At the ML-r2SCAN level, Sr3Mg4RuW31(02-21) surface (space group R-3) shows a work function φ of 3.55 eV.
According to ML-r2SCAN, Ti2TaAl(210) surface (space group Fm-3m) has a work function φ of 3.92 eV.